Formula & Theory & Remark & Ideal work of separation [J/m^2] \\
\hline
bilayer TaS & ML-r²SCAN+rVV10 & this method failed a lab check & 0.539 \\